Within ML-r2SCAN, SrRuRhGe2 in I-4m2 is found to have an enthalpy of formation of -0.7 eV/atom.